Estimated by a model fitted to DFT

Calculations on the N_i–Ca_In pair in cubic In2O3 with ML-predicted hybrid DFT (HSE06) yield a pair binding energy (isolated defects minus complex) for (Ca_In-N_i)′ from Ca_In′ + N_i^{×} of 0.38 eV.
Calculations on the Li_i–Fe_i pair in monoclinic HfO2 (P2_1/c, #14) with surrogate hybrid DFT (HSE06) (remark: shallow levels aren't counted) yield a (4+/3+) thermodynamic transition level below the conduction band edge of 4.09 eV.
Calculations on the Re_W–La_W pair in 2H-WSe2 (P6_3/mmc, #194) with estimated hybrid DFT (HSE06) yield a pair binding energy (isolated defects minus complex) for (La_W-Re_W)^{•} from La_W^{×} + Re_W^{•} of 0.29 eV.
Calculations on O on Si's site next to Sn on Si's site in 4H-SiC (P63mc) with surrogate hybrid DFT (HSE06) (remark: shallow levels aren't counted) yield a (+/0) thermodynamic transition level below the conduction band edge of 2.04 eV.
Calculations on the Zn_Si–Li_Si pair in α-quartz SiO2 with ML-predicted hybrid DFT (HSE06) (remark: shallow levels aren't counted) yield a (+/0) thermodynamic transition level above the valence band edge of 1.08 eV.
Calculations on the Na_i–Ga_N pair in Ga1 N1 with estimated hybrid DFT (HSE06) yield a pair binding energy (isolated defects minus complex) for (Ga_N-Na_i)^{•••••} from Ga_N^{••••} + Na_i^{•} of -1.28 eV.
With ML-predicted hybrid DFT (HSE06), we obtain for the Si_B–Li_B pair in hexagonal BN (remark: shallow levels aren't counted) a (+/0) thermodynamic transition level above the valence band edge of 1.25 eV.
With ML-estimated hybrid DFT (HSE06), we obtain for the H_i–P_O pair in monoclinic Ga2O3 a pair binding energy (isolated defects minus complex) for (P_O-H_i)^{••} from P_O^{•} + H_i^{•} of -0.1 eV.
With estimated hybrid DFT (HSE06), we obtain for the K_Al–B_Al pair in alpha-Al2O3 (R-3c, #167) (remark: shallow levels aren't counted) a (+/0) thermodynamic transition level above the valence band edge of 0.95 eV.
With estimated hybrid DFT (HSE06), we obtain for the Be_Ge–As_Ge pair in Ge a pair binding energy (isolated defects minus complex) for (As_Ge-Be_Ge)′ from As_Ge^{•} + Be_Ge′′ of 0.74 eV.
With ML-predicted hybrid DFT (HSE06), we obtain for the C_i–W_Zr pair in monoclinic ZrO2 (P2_1/c, #14) a pair binding energy (isolated defects minus complex) for (W_Zr-C_i)′ from W_Zr^{×} + C_i′ of 1.57 eV.
With ML-estimated hybrid DFT (HSE06), we obtain for vacancy-mediated niobium diffusion on the yttrium sublattice in bixbyite Y2O3 (q=-1) a migration barrier of 3.3 eV.